Values estimated by a neural network for real and hypothetical materials:

With ML-r2SCAN+rVV10 with HSE06 band edges, we obtain for I4/mmm Hf3Te2(001) on Fm-3m HfO2(111) (remark: this method failed a lab check) an n-type barrier height of 2.0 eV.

With ML-r2SCAN+rVV10 with HSE06 band edges, we obtain for GeS (100) covered by cubic TaN (100) (remark: this method failed a lab check) an n-type barrier height of 0.3 eV.

Calculations on Pm-3m CoAl(110) on I4/mmm Sr2ZnN2(001), fit 3 with ML-r2SCAN+rVV10 with HSE06 band edges (remark: this method failed a lab check) yield an n-type barrier height of 1.3 eV.

Calculations on Fd-3m PrMg2(111) on R-3 CaPtF6(11-20), fit 2 with ML-r2SCAN+rVV10 with HSE06 band edges (remark: this method failed a lab check; 4f levels left out) yield an n-type barrier height of 1.0 eV.

Calculations on AlF$_{3}$ (01$\bar{1}$2) covered by ScPt$_{3}$ (100) with ML-r2SCAN+rVV10 with HSE06 band edges (remark: this method failed a lab check) yield an n-type barrier height of 3.0 eV.

With ML-r2SCAN+rVV10 with HSE06 band edges, we obtain for NdPdBi (110) covered by Pb (100) (remark: this method failed a lab check; 4f levels left out) an n-type barrier height of 0.3 eV.

Calculations on Pnma NiSi(001) on Fm-3m SrTe(100) with ML-r2SCAN+rVV10 with HSE06 band edges (remark: this method failed a lab check) yield an n-type barrier height of 0.8 eV.

Calculations on NbFeSb (110) covered by Nb (110) with ML-r2SCAN+rVV10 with HSE06 band edges (remark: this method failed a lab check) yield an n-type barrier height of 0.5 eV.

With ML-r2SCAN+rVV10 with HSE06 band edges, we obtain for R-3m PtCoO2(0001) on F-43m AlSb(100) (remark: this method failed a lab check) an n-type barrier height of 1.1 eV.

With ML-r2SCAN+rVV10 with HSE06 band edges, we obtain for BaSnO$_{3}$ (100) covered by YB$_{2}$ (10$\bar{1}$1) (remark: this method failed a lab check) an n-type barrier height of -0.8 eV.

Calculations on P4/mmm NbIr(110) on Fm-3m MnS(100) with ML-r2SCAN+rVV10 with HSE06 band edges (remark: this method failed a lab check) yield an n-type barrier height of 1.2 eV.

Calculations on SiC$_{2}$N$_{4}$ (111) covered by TaN (10$\bar{1}$1) [P$\bar{6}$2m] with ML-r2SCAN+rVV10 with HSE06 band edges (remark: this method failed a lab check) yield an n-type barrier height of 2.7 eV.